Task: estimate the ML-r²SCAN result for SnNiP2 (Pnma).
Answer: bulk modulus 100 GPa

Q: What does ML-r2SCAN+rVV10 give for Y4BTe3 (Cmmm)?
A: The bulk modulus is 67 GPa.